A fitted model's guesses for possibly hypothetical materials (not calculations)

ML-r²SCAN predicts that LaIr2Si2 in I4/mmm, no. 139 has an absorptive part of the interband relative permittivity at 0.75 eV of 23.

ML-r²SCAN gives V5Mo4W in P4/mmm, no. 123 a cohesive energy per atom of 5.5 eV atom⁻¹.

ML-r2SCAN+U+rVV10 predicts that CrCl4 in P42/mnm, no. 136 has an estimated lowest direct bandgap of 0.5 eV.

ML-r2SCAN+rVV10 gives a film of BP(110) [F-43m] on HfO2(100) [P42/nmc], coincidence cell 2 an interface dipole (ID) of 2.2 eV.